| formula | functional | remark | predicted Tauc-plot optical bandgap [eV] |
|---|---|---|---|
| amorphous Al0.42Si0.32Hf0.26O0.716N0.716 | ML-r²SCAN with HSE06's shift | a learned potential made the glass; this method failed a lab check | 4.1 |
| amorphous (Y2O3)0.282(SrO)0.526(SiO2)0.192 | ML-r²SCAN with HSE06's shift | a learned potential made the glass; this method failed a lab check | 5.0 |
| amorphous Si0.56Y0.37B0.07O1.55N0.153 | ML-r²SCAN with HSE06's shift | a learned potential made the glass; this method failed a lab check | 5.7 |
| amorphous (ZrO2)0.75(SiO2)0.25 | ML-r²SCAN with HSE06's shift | a learned potential made the glass; this method failed a lab check | 5.3 |